Machine-learning estimates, not calculations

With ML-predicted r2SCAN+rVV10, we obtain for Fm-3m Rh(110) on Pmn21 Ag3AsS4(010) (remark: this method failed a lab check: work of separation) a W$_{sep}$ of 2.54 J m-2. Calculations on Yb(111) (Fm$\bar{3}$m) on top of K$_2$SnCl$_6$(110) (Fm$\bar{3}$m) with ML-predicted r2SCAN+rVV10 (remark: this method failed a lab check: work of separation) yield a W$_{sep}$ of 1.87 J m-2. Calculations on I4/mcm Ir3Si(101) on C2/m Nb2Se(100) with ML-predicted r2SCAN+rVV10 yield a W$_{sep}$ of 3.18 J m-2. With ML-predicted r2SCAN+rVV10, we obtain for AgBr(100) (Fm$\bar{3}$m) on top of CaS(100) (Fm$\bar{3}$m) a W$_{sep}$ of 1 J m-2. Calculations on CoF$_2$(100) (P4$_2$/mnm) on top of WSe$_2$(0001) (P6$_3$/mmc) with ML-predicted r2SCAN+rVV10 yield a W$_{sep}$ of 0.26 J m-2. Calculations on I4/mmm Pt2Si(112) on Pmn21 WTe2(001) with ML-predicted r2SCAN+rVV10 yield a W$_{sep}$ of 0.76 J m-2. Calculations on FePt(100) (P4/mmm) on top of TaNi$_2$(112) (I4/mmm) with ML-predicted r2SCAN+rVV10 yield a W$_{sep}$ of 5.11 J m-2. With ML-predicted r2SCAN+rVV10, we obtain for LiPd(10$\bar{1}$0) (P$\bar{6}$m2) on top of W(110) (Im$\bar{3}$m) a W$_{sep}$ of 4.03 J m-2. With ML-predicted r2SCAN+rVV10, we obtain for Au(100) (Fm$\bar{3}$m) on top of PtIn$_2$(111) (Fm$\bar{3}$m) a W$_{sep}$ of 1.97 J m-2. With ML-predicted r2SCAN+rVV10, we obtain for V$_3$Sb(100) (Pm$\bar{3}$n) on top of MgWO$_4$(110) (P2/c) (remark: this method failed a lab check: work of separation) a W$_{sep}$ of 1.91 J m-2. Calculations on Ce(001) on TiSi2(001) (C49 structure) with ML-predicted r2SCAN+rVV10 (remark: this method has passed no lab check, and failed one on pairs that react) yield a W$_{sep}$ of 2.68 J m-2. Calculations on RbO(001) (Immm) on top of KMgH$_3$(100) (Pm$\bar{3}$m) with ML-predicted r2SCAN+rVV10 yield a W$_{sep}$ of 0.18 J m-2. With ML-predicted r2SCAN+rVV10, we obtain for LaVO$_4$(001) (P2$_1$/c) on top of RbLuO$_2$(10$\bar{1}$4) (R$\bar{3}$m) a W$_{sep}$ of 0.87 J m-2. Calculations on AgInTe$_2$(110) (I$\bar{4}$2d) on top of Mg$_2$Si(110) (Fm$\bar{3}$m) with ML-predicted r2SCAN+rVV10 yield a W$_{sep}$ of 1.36 J m-2. With ML-predicted r2SCAN+rVV10, we obtain for Zr$_5$Si$_3$(10$\bar{1}$0) (P6$_3$/mcm) on top of Hf$_3$Ge$_2$(100) (P4/mbm) a W$_{sep}$ of 3.32 J m-2. With ML-predicted r2SCAN+rVV10, we obtain for Pm-3m Po(100) on R-3 ZnSnF6(01-12) (remark: this method failed a lab check: work of separation) a W$_{sep}$ of 0.35 J m-2. With ML-predicted r2SCAN+rVV10, we obtain for La$_2$Zr$_2$O$_7$(110) (Fd$\bar{3}$m) on top of YF$_3$(101) (Pnma) a W$_{sep}$ of 0.69 J m-2. With ML-predicted r2SCAN+rVV10, we obtain for ScPtSb(100) (F$\bar{4}$3m) on top of CaO(100) (Fm$\bar{3}$m) a W$_{sep}$ of 0.68 J m-2. Calculations on Bi$_4$Se$_3$(0001) (R$\bar{3}$m) on top of NdCd(110) (Pm$\bar{3}$m) with ML-predicted r2SCAN+rVV10 yield a W$_{sep}$ of 1.72 J m-2. Calculations on GaPO$_4$(01$\bar{1}$2) covered by Ni(001) with ML-predicted r2SCAN+rVV10 (remark: this method failed a lab check: a work of adhesion's change between two substrates) yield a W$_{sep}$ of 1.7 J m-2. Calculations on Ba$_2$TiO$_4$(001) (P2$_1$/c) on top of KHgF$_3$(110) (Pm$\bar{3}$m) with ML-predicted r2SCAN+rVV10 yield a W$_{sep}$ of 0.78 J m-2. With ML-predicted r2SCAN+rVV10, we obtain for Hf(10$\bar{1}$0) (P6$_3$/mmc) on top of ScTe(10$\bar{1}$3) (P6$_3$/mmc) a W$_{sep}$ of 2.26 J m-2. Calculations on Ta(110) (Im$\bar{3}$m) on top of LuPO$_4$(110) (I4$_1$/amd) with ML-predicted r2SCAN+rVV10 (remark: this method failed a lab check: work of separation) yield a W$_{sep}$ of 1.41 J m-2. With ML-predicted r2SCAN+rVV10, we obtain for Ti-terminated Ti$_5$Si$_3$(10$\bar{1}$1) covered by Rh(111) (remark: this method has passed no lab check, and failed one on pairs that react) a W$_{sep}$ of 5.24 J m-2. Calculations on I41/amd Mo2N(001) on Pm-3m ErMg(100) with ML-predicted r2SCAN+rVV10 yield a W$_{sep}$ of 3.08 J m-2. With ML-predicted r2SCAN+rVV10, we obtain for Nb$_5$Te$_4$(100) (I4/m) on top of Bi$_2$Te$_2$S(0001) (R$\bar{3}$m) (remark: this method failed a lab check: work of separation) a W$_{sep}$ of 0.18 J m-2. Calculations on Nb$_3$Sn(110) (Pm$\bar{3}$n) on top of ZnS(110) (F$\bar{4}$3m) with ML-predicted r2SCAN+rVV10 (remark: this method failed a lab check: work of separation) yield a W$_{sep}$ of 2.6 J m-2. With ML-predicted r2SCAN+rVV10, we obtain for Hf$_5$Ge$_3$(10$\bar{1}$0) (P6$_3$/mcm) on top of Al(110) (Fm$\bar{3}$m) a W$_{sep}$ of 3.27 J m-2. With ML-predicted r2SCAN+rVV10, we obtain for C2/m Nb6C5(11-1) on Fm-3m VN(100) a W$_{sep}$ of 2.5 J m-2. Calculations on Cmcm VB(010) on R-3m Ti8C5(01-12) with ML-predicted r2SCAN+rVV10 yield a W$_{sep}$ of 6.07 J m-2. Calculations on WC(10$\bar{1}$0) (P$\bar{6}$m2) on top of CaMg$_2$As$_2$(10$\bar{1}$1) (P$\bar{3}$m1) with ML-predicted r2SCAN+rVV10 (remark: this method failed a lab check: work of separation) yield a W$_{sep}$ of 1.04 J m-2. With ML-predicted r2SCAN+rVV10, we obtain for BaS(100) (Fm$\bar{3}$m) on top of BeO(10$\bar{1}$0) (P6$_3$mc) a W$_{sep}$ of 0.97 J m-2.